Rough figures, taken from calculations and perturbed at random.

For the Nb(111)/rhombohedral Al₂O₃(0001) interface (remark: this method failed a lab check: work of separation), we find the approximate r2SCAN+rVV10 work of separation to be about 3.8 J/m².
If you need the work of separation for Fd-3m Si(110) on Pm-3m Sr3BiN(110), approximate r2SCAN+rVV10 gives about 1.4 J/m².
With exchange and correlation described by approximate r2SCAN+rVV10, the work of separation for the Y₂C(10-14)/Pd₄Se(001) interface is 3.74 J/m².
Question: For the LuIr₂(100)/K₃OI(100) interface (remark: this method failed a lab check: work of separation), what is the work of separation in approximate r2SCAN+rVV10? Answer: about 2.1 J/m².
Here the work of separation for a film of Pd(001) on YAlO₃(100) (remark: this method failed a lab check: a work of adhesion's change between two substrates) is given by approximate r2SCAN+rVV10 as 1.54 J/m².
Approximate r2SCAN+rVV10 | the LaScO₃(100)/BP(110) interface | work of separation | about 1.42 J/m²
For a system consisting of the PtSe₂ bilayer (remark: this method failed a lab check: work of separation), the approximate r2SCAN+rVV10 work of separation is 0.13 J/m².
Going by approximate r2SCAN+rVV10, the work of separation for the SnSb₂Te₄(0001)/ZrMo₂O₈(20-1) interface should be about 0.74 J/m².
With the approximate r2SCAN+rVV10 functional, the work of separation for Nb(110) on GaN(10−10) (wurtzite structure) (remark: this method failed its lab check) works out to 3.4 J/m².
The short answer is that the approximate r2SCAN+rVV10 work of separation for the CuInS₂(110)/Bi₂Al₄O₉(010) interface is about 0.71 J/m².
